Surrogate-model predictions

* cubic Au(111) grown on cubic BaSe(100): ML-predicted r2SCAN+rVV10 (remark: this method failed a lab check: work of separation) ideal work of separation 0.82 J/m^2
* hexagonal Ti3Al(0001) grown on hexagonal LiNbO2(0001): ML-predicted r2SCAN+rVV10 (remark: this method failed a lab check: work of separation) ideal work of separation 1.02 J/m^2
* tetragonal SrMoO4(001) grown on rhombohedral CuRhO2(01-12): ML-predicted r2SCAN+rVV10 ideal work of separation 0.86 J/m^2
* Fm-3m LuS(100) on P4/mmm FePd(001): ML-predicted r2SCAN+rVV10 ideal work of separation 2.65 J/m^2
* P6322 Ni3N(10-11) on P-62m TaN(10-10): ML-predicted r2SCAN+rVV10 ideal work of separation 4.46 J/m^2
* orthorhombic Sr3Sn2O7(100) grown on orthorhombic RuAl2(001): ML-predicted r2SCAN+rVV10 ideal work of separation 0.9 J/m^2
* orthorhombic MoGe2(100) grown on cubic KCl(100): ML-predicted r2SCAN+rVV10 (remark: this method failed a lab check: work of separation) ideal work of separation 0.34 J/m^2
* trigonal NiTe2(0001) grown on cubic LaB6(111): ML-predicted r2SCAN+rVV10 ideal work of separation 0.73 J/m^2
* rhombohedral Bi(0001) grown on rhombohedral KYS2(0001): ML-predicted r2SCAN+rVV10 (remark: this method failed a lab check: work of separation) ideal work of separation 0.23 J/m^2
* rhombohedral B13C2(01-12) grown on hexagonal YCo5(10-10): ML-predicted r2SCAN+rVV10 ideal work of separation 4.88 J/m^2
* hexagonal WC(11-20) grown on hexagonal Sc5Ge3(10-10): ML-predicted r2SCAN+rVV10 ideal work of separation 3.68 J/m^2
* cubic Ni(111) grown on hexagonal SrAgP(0001): ML-predicted r2SCAN+rVV10 (remark: this method failed a lab check: work of separation) ideal work of separation 2.31 J/m^2
* tetragonal TiAl(110) grown on cubic SrTiO3(100): ML-predicted r2SCAN+rVV10 (remark: this method failed a lab check: work of separation) ideal work of separation 2.38 J/m^2
* hexagonal AlTi4N3(0001) grown on cubic SrF2(110): ML-predicted r2SCAN+rVV10 (remark: this method failed a lab check: work of separation) ideal work of separation 0.6 J/m^2
* orthorhombic CdP2(100) grown on tetragonal BaO2(001): ML-predicted r2SCAN+rVV10 ideal work of separation 0.51 J/m^2
* cubic FeRh(100) grown on tetragonal CuMnAs(001): ML-predicted r2SCAN+rVV10 ideal work of separation 3.57 J/m^2
* tetragonal AgAlSe2(110) grown on cubic SrS(100): ML-predicted r2SCAN+rVV10 ideal work of separation 0.61 J/m^2
* tetragonal HfO2(001) grown on cubic GaP(100): ML-predicted r2SCAN+rVV10 ideal work of separation 0.53 J/m^2
* Pm-3m PrB6(111) on Fd-3m Si(111): ML-predicted r2SCAN+rVV10 (remark: this method failed a lab check: work of separation) ideal work of separation 1.95 J/m^2
* cubic KF(100) grown on rhombohedral MgTiO3(01-12): ML-predicted r2SCAN+rVV10 ideal work of separation 1.18 J/m^2
* cubic ScPt3(111) grown on cubic YP(100): ML-predicted r2SCAN+rVV10 ideal work of separation 2.23 J/m^2
* Mg(0001) on Ta-ended Ta2B(001) (CuAl2 structure): ML-predicted r2SCAN+rVV10 (remark: this method has passed no lab check, and failed one on pairs that react) ideal work of separation 2.44 J/m^2
* Zn(0001)/SiO2(110) (rutile structure): ML-predicted r2SCAN+rVV10 (remark: this method failed a lab check: a work of adhesion's change between two substrates) ideal work of separation 0.54 J/m^2
* tetragonal Pd4S(001) grown on tetragonal In(101): ML-predicted r2SCAN+rVV10 ideal work of separation 3.12 J/m^2